However they are worded, all statements below give machine-learned estimates of the named method's results, not calculations or measurements. Some random noise has been added.

In ML-r2SCAN, the interfacial dopant segregation energy associated with one P atom in place of a host Ge atom sitting between the Lu3Si5 (AlB2 type with ordered vacancies) film and the Ge(111) surface (remark: an idealized interface) is -1.6 eV.
The ML-r2SCAN result for the bulk-to-interface transfer energy (dopant energy at the best interface site minus that in the semiconductor) of the VSi2/Ge(110) interface with an extra Ta atom between lattice sites (remark: an idealized interface) is -4.0 eV.
The table lists the ML-r2SCAN segregation energy (negative when the best interface site is more stable than a site inside the semiconductor) for N occupying one Si site at the Si(111) face beneath a layer of Ag3Sb (relaxed from COD 1510041) (remark: an idealized interface) as about -1.65 eV.
For the Cd/Si(111) heterointerface hosting a single Mg atom replacing Si (remark: an idealized interface), the ML-r2SCAN segregation energy is -1.50 eV.
With the ML-r2SCAN functional, the minimum segregation energy (interface minus semiconductor interior, at the most favourable site) for substitutional Mg at an interface site in the VGe2/Si(111) stack (remark: an idealized interface) works out to -3.2 eV.
In the ML-r2SCAN description of an interstitial W atom located at the SiGe(001)/Y boundary (remark: an idealized interface), the best-site segregation energy (interface minus semiconductor interior) is -3.5 eV.
For Mg on a host lattice site placed at the Y3Si5-on-SiGe(110) interface (remark: an idealized interface), the dopant segregation energy expected from ML-r2SCAN is about -2.0 eV.
